Rough figures, taken from calculations and perturbed at random.

When Be substituting for Al or In at the In0.5Al0.5As/InP(001) interface (1.43×10¹⁴ per cm²) is treated with approximate HSE06, the segregation energy (from the interior of InP) is -0.24 eV.
With exchange and correlation described by approximate r2SCAN, the migration barrier (within the (0 0 1) plane) for B migration by the interstitial mechanism in WS2 (P63/mmc, bulk 2H, charge -1) is about 1.47 eV.
The approximate HSE06 result for the metastable transition level above valence band (-1/-2) of the Y_{Zr}-H_{i} associate in monoclinic zirconia is about 3.37 eV.
Method: approximate HSE06; property: migration barrier (along [0 0 1]); structure: interstitial Ca (Ca_{i}) diffusion in zircon-type ZrSiO4 (2+ charge state); value: about 0.0 eV.
Turning to the ZnS1−xTex (x = 0.9375)/CdS1−xSex (x = 0.625) interface on a (001) ZnS0.0625Te0.9375 substrate, the approximate HSE06+SOC hole barrier from the first layer into the second amounts to 0.60 eV.
For the binding energy (positive if they attract) (between neutral defects) of the Te_{As}-H_{i} associate in zinc-blende aluminum arsenide, approximate HSE06 yields about 2.4 eV.
For the Li_{Ga}-Zn_{Ga} associate in hexagonal gallium nitride, approximate HSE06 gives the transition level below conduction band (-2/-3) as about 1.13 eV.
For the TiN(100)/ML PtTe2 contact, the approximate r2SCAN+rVV10 unrelaxed work of separation is about 0.84 J/m².
Next is Zr_{Al} in wurtzite aluminum nitride, where approximate HSE06 puts the transition level above valence band (0/-1) at about 5.54 eV.
Turning to Cr3Ga on Si(111) (remark: this method failed its lab check), the approximate r2SCAN with HSE06 band edges hole barrier amounts to 1.45 eV.
Result for the S_{N}-S_{N} associate in wurtzite aluminum nitride, approximate HSE06 level, binding energy (positive if they attract) (between neutral defects): about -0.3 eV.
For reference, the approximate HSE06 migration barrier (within the (0 0 1) plane) for interstitial Mo (Mo_{i}) diffusion in 4H-silicon carbide (1+ charge state, unpaired electrons: 1) is 3.77 eV.
For Br migration by the interstitial mechanism in HfSiO4 (I41/amd, zircon-type, charge -1) (remark: In r2SCAN a form with the displaced host atom further from the guest, or the host further rearranged, lies up to 1.1 eV below the lowest compact form), approximate HSE06 gives the migration barrier (along [0 0 1]) as 0.27 eV.
For the 2D heterostructure ZrSeS/MoxW1−xS2 (x = 0.75) (remark: this method failed a lab check: barrier for holes), the hole barrier from the lower sheet into the upper expected from approximate r2SCAN+rVV10 with HSE06 band edges is 0.01 eV.
Approximate HSE06 binding energy (positive if they attract) (C_Ga(+1) + In_Ga(0) → C_Ga–In_Ga(+1)) for the C_{Ga}-In_{Ga} associate in hexagonal gallium nitride: 0.01 eV.
In this work, the migration barrier (in all three dimensions) for interstitial Ge (Ge_{i}) diffusion in garnet YAG (4+ charge state) (remark: r2SCAN's barrier changed by -0.59 eV from the smaller supercell to the larger, so it may not be converged in the cell's size; In r2SCAN a form with the displaced host atom further from the guest, or the host further rearranged, lies up to 0.6 eV below the lowest compact form) at the approximate r2SCAN level is about 1.5 eV.
The approximate r2SCAN result for the segregation energy (from the interior of GaAs) of Be in place of Ga or In at the interface of In0.5Ga0.5P on GaAs(001) (0.78×10¹⁴ per cm²) is about -0.02 eV.
